Th3N4(0001) [R-3m] on top of Ag2SiS3(001) [P2_1/c] by ML-r2SCAN+rVV10 with HSE06 band edges -> barrier height for holes going from Th3N4 to Ag2SiS3 0.95 eV
NiTc2O8 (P2_1/c, No. 14), (141) face, from the bulk band edges by ML-r²SCAN -> ionization potential 8.69 eV